Surrogate-model predictions

With ML-r2SCAN+rVV10, we obtain for LiGa(111) grown on MoP(0001) a work of separation W$_{sep}$ of 2.5 J m⁻².

With ML-r2SCAN+rVV10, we obtain for Ta$_3$B$_2$(111) grown on MgB$_4$(001) (remark: this method failed a lab check: work of separation) a work of separation W$_{sep}$ of 5.1 J m⁻².

Calculations on Pm-3m LaSn3(110) on Pm-3m ErMg(100) with ML-r2SCAN+rVV10 yield a work of separation W$_{sep}$ of 2.4 J m⁻².

With ML-r2SCAN+rVV10, we obtain for Fd-3m TiW(111) [bcc (111)] on R-3 CaSnF6(01-12) (remark: this method failed a lab check: work of separation) a work of separation W$_{sep}$ of 3.7 J m⁻².

With ML-r2SCAN+rVV10, we obtain for GdNbO$_4$(110) grown on TlI(001) a work of separation W$_{sep}$ of 0.5 J m⁻².

With ML-r2SCAN+rVV10, we obtain for Cu$_2$SiS$_3$(010) grown on Zr$_3$GeO$_8$(001) a work of separation W$_{sep}$ of 0.9 J m⁻².

Calculations on Pm-3m VTc(111) on Fm-3m CoSi2(110) with ML-r2SCAN+rVV10 yield a work of separation W$_{sep}$ of 4.5 J m⁻².

Calculations on Nb$_5$Ge$_3$(101) grown on PdCoO$_2$(0001) with ML-r2SCAN+rVV10 yield a work of separation W$_{sep}$ of 5 J m⁻².

With ML-r2SCAN+rVV10, we obtain for Cmcm YGe3(001) on P63/mmc Zr(0001) a work of separation W$_{sep}$ of 3.1 J m⁻².

With ML-r2SCAN+rVV10, we obtain for Ru(0001) grown on Hf$_2$Si(001) a work of separation W$_{sep}$ of 5.1 J m⁻².

Calculations on TiC(100) grown on RbO(001) with ML-r2SCAN+rVV10 (remark: this method failed a lab check: work of separation) yield a work of separation W$_{sep}$ of 0.3 J m⁻².

With ML-r2SCAN+rVV10, we obtain for P4/mmm MnIr(110) on R-3m RbHoS2(10-14) (remark: this method failed a lab check: work of separation) a work of separation W$_{sep}$ of 1.6 J m⁻².